Estimated by a model fitted to DFT

[surrogate hybrid DFT (HSE06)] GaInO₄Zn (No. 10), substitutional Ca impurity at the Ga site next to an interstitial H atom, alloy with ordered site occupancy: Eb for (Ca_Ga-Hᵢ)• from Ca_Ga× + Hᵢ• (energy released on pairing) = 0.44 eV
[ML-predicted hybrid DFT (HSE06)] alpha-quartz O₂Si (No. 154), substitutional Ga impurity at the Si site next to a substitutional Na impurity at the Si site: Eb for neutral pair from neutral constituents (energy released on pairing) = 2.12 eV
[ML-estimated hybrid DFT (HSE06)] Ge, substitutional Ga atom next to an interstitial C atom: Eb for (Ga_Ge-Cᵢ)′ from Ga_Ge′ + Cᵢ× (energy released on pairing) = 0.39 eV
[ML-predicted hybrid DFT (HSE06)] Cu2O (Pn-3m), P on Cu's site next to interstitial F: Eb for (P_Cu-Fᵢ)• from P_Cu•• + Fᵢ′ (energy released on pairing) = 1.55 eV
[surrogate hybrid DFT (HSE06)] anatase TiO2 (I41/amd), La on Ti's site next to Nb on Ti's site: Eb for (La_Ti-Nb_Ti)••• from La_Ti•• + Nb_Ti• (energy released on pairing) = -0.15 eV
[surrogate hybrid DFT (HSE06)] c-AsB, substitutional F impurity at the As site next to an As vacancy defect: Eb for (F_As-v_As)′ from F_As× + v_As′ (energy released on pairing) = 1.17 eV
[estimated hybrid DFT (HSE06)] A-La₂O₃, substitutional Hf impurity at the La site next to a substitutional S impurity at the O site: Eb for (Hf_La-S_O)′ from Hf_La′ + S_O× (energy released on pairing) = 0.8 eV
[ML-predicted hybrid DFT (HSE06)] ceria (CeO2) (Fm-3m), B on Ce's site next to Y on Ce's site: Eb for neutral pair from neutral constituents (energy released on pairing) = 1.08 eV
[surrogate hybrid DFT (HSE06)] GaN, substitutional Zn impurity at the Ga site next to an interstitial Mn atom: Eb for EF at the CBM (energy released on pairing) = 0.37 eV
[ML-predicted hybrid DFT (HSE06)] beta-N₄Si₃ (No. 176), substitutional Li impurity at the Si site next to a substitutional Mg impurity at the Si site: Eb for neutral pair from neutral constituents (energy released on pairing) = 1.73 eV
[estimated hybrid DFT (HSE06)] corundum (Al₂O₃), substitutional Cl impurity at the O site next to a substitutional Li impurity at the Al site: Eb for (Cl_O-Li_Al)′ from Cl_O• + Li_Al′′ (energy released on pairing) = 1.76 eV
[estimated hybrid DFT (HSE06)] ordered Hf₀.₅Zr₀.₅O₂ (No. 7), substitutional Sr impurity at the Hf site next to an interstitial Cu atom, alloy with ordered site occupancy: Eb for neutral pair from neutral constituents (energy released on pairing) = 5.83 eV
[ML-estimated hybrid DFT (HSE06)] ferroelectric orthorhombic HfO₂, substitutional Si impurity at the Hf site next to a substitutional W impurity at the Hf site: Eb for neutral pair from neutral constituents (energy released on pairing) = 0.14 eV
[estimated hybrid DFT (HSE06)] Si, substitutional Be atom next to an interstitial Fe atom: Eb for (Be_Si-Feᵢ)× from Be_Si′′ + Feᵢ• + h⁺ (energy released on pairing) = 1.56 eV
[ML-predicted hybrid DFT (HSE06)] rutile GeO₂, substitutional Zr impurity at the Ge site next to an interstitial Cl atom: Eb for neutral pair from neutral constituents (energy released on pairing) = 0.41 eV
[ML-predicted hybrid DFT (HSE06)] 4H-CSi (No. 186), substitutional Ag impurity at the C site next to a substitutional N impurity at the C site: Eb for (Ag_C-N_C)′′ from Ag_C′′′ + N_C• (energy released on pairing) = 1.63 eV
[ML-estimated hybrid DFT (HSE06)] zinc-blende SiGe (F-43m), N on Ge's site next to a vacancy of Ge, an ordered alloy: Eb for (N_Ge-v_Ge)× from N_Ge× + v_Ge× (energy released on pairing) = 0.99 eV
[ML-hybrid DFT (HSE06)] bixbyite O₃Y₂, substitutional Zn impurity at the Y site next to an interstitial Na atom: Eb for (Zn_Y-Naᵢ)• from Zn_Y× + Naᵢ• (energy released on pairing) = 0.66 eV
[estimated hybrid DFT (HSE06)] C (No. 227), substitutional Bi atom next to an interstitial Co atom: Eb for neutral pair from neutral constituents (energy released on pairing) = 2.29 eV
[ML-predicted hybrid DFT (HSE06)] AsGa, As-on-Ga antisite defect next to a substitutional Be impurity at the Ga site: Eb for EF at the CBM (energy released on pairing) = 0.07 eV
[ML-predicted hybrid DFT (HSE06)] 2H-WS2 (P63/mmc), C on S's site next to Fe on W's site: Eb for (C_S-Fe_W)′ from C_S′ + Fe_W× (energy released on pairing) = 0.15 eV
[surrogate hybrid DFT (HSE06)] HfO₄Si (No. 141), substitutional Na impurity at the Si site next to a Si-on-Hf antisite defect: Eb for (Na_Si-Si_Hf)•• from Na_Si• + Si_Hf• (energy released on pairing) = 1.81 eV
[ML-estimated hybrid DFT (HSE06)] wurtzite AlN (P63mc), Zn on Al's site next to Zn on Al's site: Eb for (Zn_Al-Zn_Al)• from Zn_Al× + Zn_Al• (energy released on pairing) = 0.19 eV
[estimated hybrid DFT (HSE06)] CuAu-type In₀.₅Ga₀.₅As, substitutional Zn impurity at the Ga site next to an interstitial Mn atom, alloy with ordered site occupancy: Eb for neutral pair from neutral constituents (energy released on pairing) = 1.07 eV
[ML-predicted hybrid DFT (HSE06)] monoclinic ZrO2 (P21/c), interstitial Na next to interstitial vanadium (V, which isn't a vacancy): Eb for (Naᵢ-vanadiumᵢ)•• from Naᵢ• + vanadiumᵢ• (energy released on pairing) = 0 eV
[surrogate hybrid DFT (HSE06)] rhombohedral AlLaO₃, substitutional Ga impurity at the Al site next to a La vacancy defect: Eb for (Ga_Al-v_La)′′′ from Ga_Al× + v_La′′′ (energy released on pairing) = -0.1 eV
[estimated hybrid DFT (HSE06)] molybdenite (MoS₂) (No. 194), substitutional Fe impurity at the Mo site next to a substitutional Ga impurity at the Mo site: Eb for (Fe_Mo-Ga_Mo)′′′ from Fe_Mo× + Ga_Mo′′′ (energy released on pairing) = -0.19 eV
[surrogate hybrid DFT (HSE06)] InP, substitutional Y impurity at the In site next to a substitutional Zn impurity at the In site: Eb for EF at the VBM (energy released on pairing) = 0.02 eV
[ML-estimated hybrid DFT (HSE06)] bixbyite In₂O₃ (No. 206), substitutional F impurity at the O site next to an interstitial Mn atom: Eb for EF at the CBM (energy released on pairing) = 0.08 eV
[estimated hybrid DFT (HSE06)] MgO, substitutional Nb impurity at the Mg site next to a substitutional Sc impurity at the Mg site: Eb for neutral pair from neutral constituents (energy released on pairing) = 0.55 eV
[surrogate hybrid DFT (HSE06)] cubic O₃Sc₂ (No. 206), O vacancy defect next to an interstitial Ni atom: Eb for (v_O-Niᵢ)••• from v_O•• + Niᵢ• (energy released on pairing) = -0.16 eV
[ML-predicted hybrid DFT (HSE06)] cubic CaF₂, substitutional Ge impurity at the Ca site next to a substitutional O impurity at the F site: Eb for (Ge_Ca-O_F)′′′ from Ge_Ca′′ + O_F′ (energy released on pairing) = -0.34 eV